Estimates for ideal, clean interfaces

Task: estimate the surrogate r2SCAN+rVV10 result for the Mg(0001) [P63/mmc]/MgPSe3(0001) [R-3] interface (remark: this method failed a lab check: work of separation).
Answer: work of separation 0.28 J/m²

Q: What does surrogate r2SCAN+rVV10 give for Pd(111) on V-ended V3Si(111) (A15 structure) (remark: this method has passed no lab check, and failed one on pairs that react)?
A: The work of separation is 4.61 J/m².

Q: What does surrogate r2SCAN+rVV10 give for the LaCuO2(01-12) [R-3m]/RbN3(001) [I4/mcm] interface?
A: The work of separation is 0.53 J/m².

Task: estimate the surrogate r2SCAN+rVV10 result for the SrP(10-10) [P-62m]/Ca3SnO(110) [Pm-3m] interface.
Answer: work of separation 1.27 J/m²

Q: What does surrogate r2SCAN+rVV10 give for the NbGa3(101) [I4/mmm]/CdBr2(0001) [P63mc] [4H polytype] interface (remark: this method failed a lab check: work of separation)?
A: The work of separation is 0.29 J/m².

Task: estimate the surrogate r2SCAN+rVV10 result for the Pd7Se4(110) [P21212]/AuZn(110) [Pm-3m] interface.
Answer: work of separation 2.05 J/m²

Q: What does surrogate r2SCAN+rVV10 give for the PtSi(100) [Pnma]/NdNbO4(010) [C2/c] interface (remark: this method failed a lab check: work of separation)?
A: The work of separation is 1.23 J/m².

Q: What does surrogate r2SCAN+rVV10 give for the PaIr3(111) [Pm-3m]/MoO2(101) [P42/mnm] interface?
A: The work of separation is 3.09 J/m².

Task: estimate the surrogate r2SCAN+rVV10 result for the LuNiSb(110) [F-43m]/K2Se3(100) [Cmc21] interface.
Answer: work of separation 1.98 J/m²

Q: What does surrogate r2SCAN+rVV10 give for Imm2 Cu2SnTe3(101) on Fd-3m NdPt2(100)?
A: The work of separation is 2.11 J/m².

Q: What does surrogate r2SCAN+rVV10 give for the SmRh(110) [Pm-3m]/YCu5(10-10) [P6/mmm] interface?
A: The work of separation is 2.86 J/m².

Q: What does surrogate r2SCAN+rVV10 give for Fm-3m Pt(111) on Cmcm Fe3Al2Si4(010)?
A: The work of separation is 4.4 J/m².

Task: estimate the surrogate r2SCAN+rVV10 result for the Mo5Ge3(110) [I4/mcm]/W(110) [Pm-3n] interface.
Answer: work of separation 5.27 J/m²

Q: What does surrogate r2SCAN+rVV10 give for the Rh(110) [Fm-3m]/RbErS2(10-11) [R-3m] interface (remark: this method failed a lab check: work of separation)?
A: The work of separation is 1.4 J/m².

Task: estimate the surrogate r2SCAN+rVV10 result for Sr(111)/RuO2(101) (remark: this method has passed no lab check, and failed one on pairs that react).
Answer: work of separation 2.8 J/m²

Task: estimate the surrogate r2SCAN+rVV10 result for the PtSn(10-11) [P63/mmc]/PaAs(100) [Fm-3m] interface.
Answer: work of separation 2.38 J/m²

Task: estimate the surrogate r2SCAN+rVV10 result for the Mo2GaC(0001) [P63/mmc]/LaCu2(10-11) [P6/mmm] interface.
Answer: work of separation 3.34 J/m²

Q: What does surrogate r2SCAN+rVV10 give for the ScB2(10-11) [P6/mmm]/LaZn(110) [Pm-3m] interface?
A: The work of separation is 2.48 J/m².

Q: What does surrogate r2SCAN+rVV10 give for P21/m TaSe3(10-2) on Fd-3m C(100) (remark: this method failed a lab check: work of separation)?
A: The work of separation is 2.16 J/m².

Q: What does surrogate r2SCAN+rVV10 give for the RhTe(10-10) [P63/mmc]/PbI2(0001) [P63mc] interface (remark: this method failed a lab check: work of separation)?
A: The work of separation is 0.22 J/m².

Q: What does surrogate r2SCAN+rVV10 give for Fdd2 Y3Ge5(001) on Fm-3m VN(100)?
A: The work of separation is 1.5 J/m².

Q: What does surrogate r2SCAN+rVV10 give for the NbGa3(101) [I4/mmm]/Sr4P2O(001) [I4/mmm] interface (remark: this method failed a lab check: work of separation)?
A: The work of separation is 1.49 J/m².

Task: estimate the surrogate r2SCAN+rVV10 result for the Sc3InN(100) [Pm-3m]/Sb2Te(0001) [P-3m1] interface.
Answer: work of separation 2.36 J/m²

Task: estimate the surrogate r2SCAN+rVV10 result for the Au(100) [Fm-3m]/AuSn(10-10) [P63/mmc] interface.
Answer: work of separation 1.77 J/m²

Task: estimate the surrogate r2SCAN+rVV10 result for the TeO3(0001) [R-3c]/Y6WO12(10-11) [R-3] interface.
Answer: work of separation 2.32 J/m²

Task: estimate the surrogate r2SCAN+rVV10 result for the Pt(111) [Fm-3m]/Cs2P3(001) [Fmmm] interface (remark: this method failed a lab check: work of separation).
Answer: work of separation 0.65 J/m²

Task: estimate the surrogate r2SCAN+rVV10 result for the MoP(10-10) [P-6m2]/Mo(100) [Im-3m] interface.
Answer: work of separation 5.21 J/m²

Task: estimate the surrogate r2SCAN+rVV10 result for Tl(0001)/CaWO4(001) (remark: this method failed a lab check: a work of adhesion's change between two substrates).
Answer: work of separation 0.36 J/m²

Q: What does surrogate r2SCAN+rVV10 give for P-3m1 Ti2O(10-10) on Fm-3m VN(100)?
A: The work of separation is 4.71 J/m².

Q: What does surrogate r2SCAN+rVV10 give for the MoC(10-11) [P-6m2]/TaNi2(001) [I4/mmm] interface?
A: The work of separation is 4.32 J/m².

Q: What does surrogate r2SCAN+rVV10 give for I4/mmm MoSi2(001) on R-3c Ni3C(10-14)?
A: The work of separation is 4.76 J/m².

Task: estimate the surrogate r2SCAN+rVV10 result for the PdCoO2(01-12) [R-3m]/MoSi2(001) [I4/mmm] interface.
Answer: work of separation 2.91 J/m²